formula, symmetry, functional, transverse speed of sound [km/s]
Na2SnSi2O6(OH)2, P-1, ML-DFT-r2SCAN, 3.37